In place of calculations or measurements, all entries below give a machine-learned model's estimate of what the named method would yield. Some random noise has been added.

In this work, the segregation energy for Sn substituting for Ge at the interface of Ge(001) with an overlayer of NiSi (MnP type) (remark: an idealized interface) at the estimated r2SCAN meta-GGA level is about -0.58 eV.
Next is a substitutional P atom at the junction of YC2 and Ge(111) (remark: an idealized interface), where estimated r2SCAN meta-GGA puts the segregation energy (negative when the best interface site is more stable than a site inside the semiconductor) at about -1.7 eV.
For C occupying one Si site at the interface of Pt2Si on Si(111) (remark: an idealized interface), we find the estimated r2SCAN meta-GGA segregation energy (minimum dopant energy over interface sites minus its energy within the semiconductor) to be 1.3 eV.
For the solute segregation energy (energy with the dopant at its preferred interface site less that with it in the semiconductor) of an interstitial N atom at the interface that Si(001) forms with YIr (remark: an idealized interface), estimated r2SCAN meta-GGA yields -2.5 eV.
The estimated r2SCAN meta-GGA functional places the interface segregation energy (referenced to the dopant inside the semiconductor, negative if the best interface site attracts it) for the RhSb/Si(001) interface with the Pt interstitial (remark: an idealized interface) at about -2.5 eV.
